Within ML-r²SCAN+rVV10 with HSE06 band edges, P2/c MgWO4(110) on Cc Cu2GeS3(010) is found to have a valence band step from Cu$_2$GeS$_3$ to MgWO$_4$ of -3.43 eV.

the 1L-Bi$_2$Se$_3$/NbS$_2$ interface was studied in ML-r²SCAN+rVV10, where its unrelaxed work of separation W$_{sep}$ equals 0.27 J/m2.

amorphous SiBON (29.5 at.% Si, 10.4 at.% B, 31.3 at.% O and 28.9 at.% N) was studied in ML-r²SCAN+rVV10 (remark: a learned potential made the glass), where its Young's modulus equals 131 GPa.

Within ML-r²SCAN+rVV10, amorphous aluminum gallium potassium oxide (Ga/(Al+Ga+K) = 0.24, K/(Al+Ga+K) = 0.16) (remark: a learned potential made the glass) is found to have a formation energy relative to the pure elements of -2.79 eV/atom.